Learned estimates of DFT results for real and hypothetical materials (not calculations):

Q: What does ML-r2SCAN give for Ag5Pd2Ga2 [P-1]?
A: The color coordinate L* is 84.8.

Q: What does ML-DD-r2SCANH with spin-orbit coupling give for CuIn₆Ga₂O₈ [#225]?
A: The DD-r2SCANH minimum direct gap minus fundamental gap is 0.123 eV.

Q: What does ML-r2SCAN give for Mn5ZnSn [P4/mmm]?
A: The ε″ (interband, 0.75 eV) is 39.6.

Task: estimate the ML-HSE06 result for Na₂Mn₂CrMoO₈F₂ [#2].
Answer: predicted min. direct gap 2.53 eV

Task: estimate the ML-r2SCAN result for Ba2Sr4In2N [Pm-3].
Answer: figure of merit ρ0λ 43.8 ×10⁻¹⁶ Ω m²

Q: What does ML-r2SCAN give for Ti3MnAlCo5SnB2 [P-4m2]?
A: The N(EF) is 0.332 per eV per atom.

Task: estimate the ML-r2SCAN result for RbLiF₃ [#140].
Answer: elastic stiffness constant C12 28 GPa

Q: What does ML-r2SCAN + spin-orbit coupling give for CsRb2VO4 [I-42m]?
A: The SOC-induced conduction-band spin splitting is 0.0 meV.

Task: estimate the ML-r2SCAN result for gallium(III) sulfide (Ga₂S₃) [#141].
Answer: Pugh's ductility index (B/G) 1.86

Q: What does ML-r2SCAN give for bismuth cobaltite (BiCoO₃) [#161]?
A: The DOS effective mass m*_DOS (holes) is 6.2 m₀.

Task: estimate the ML-r2SCAN+U result for BiVO₃F [#14].
Answer: longitudinal sound velocity 4.20 km s⁻¹

Task: estimate the ML-r2SCAN + spin-orbit coupling result for Si3H3NTeS2 [P21/c].
Answer: spin-splitting coefficient αVB 0.0000 eV Å

Task: estimate the ML-r2SCAN+rVV10 with HSE06 band edges result for manganese antimonide (10-10) (P6₃/mmc)/nickel oxide (100) (Fm-3m) (remark: this method failed a lab check).
Answer: p-type Schottky barrier height 1.64 eV

Task: estimate the ML-r2SCAN+U shifted to the HSE06 gap result for Pu₄Ti₃Cd₈PdO₂₄ [#6].
Answer: n at 589 nm 2.41

Q: What does ML-r2SCAN+U give for YCoRuO₆ [#149]?
A: The ZPE is 69.0 meV/atom.

Task: estimate the ML-r2SCAN result for a neutral Al monovacancy (V_Al) in Sr₃Ni₄Al₂ [#12] (Al-rich).
Answer: unrelaxed defect formation energy 2.63 eV

Task: estimate the ML-r2SCAN result for NiPdPtGa [#47].
Answer: ν 0.330

Task: estimate the ML-PBEsol result for NbSi [#63].
Answer: N(EF) 0.560 per eV per atom

Q: What does ML-r2SCAN give for Hf3WAl8 [R3m]?
A: The worst-axis resistivity scaling figure of merit ρ0 × λ is 22.2 ×10⁻¹⁶ Ω m².

Task: estimate the ML-r2SCAN result for MgZn₄Al₂ [#139].
Answer: ε″ (interband, 0.5 eV) 132

Task: estimate the ML-PBEsol+U result for Cu₅O₄F [#15].
Answer: optical reflectivity at photon energies below Eg 0.231

Q: What does ML-r2SCAN + spin-orbit coupling give for CaSnF4 [R-3]?
A: The SOC-induced conduction-band spin splitting is 0.0 meV.

Task: estimate the ML-r2SCAN result for MgMnNiGePd [Pm].
Answer: ε″ (interband, 2 eV) 17.4

Q: What does ML-r2SCAN give for SnGeTe₆O₁₀ [#14]?
A: The maximum longitudinal phonon frequency at the Gamma point is 768 cm⁻¹.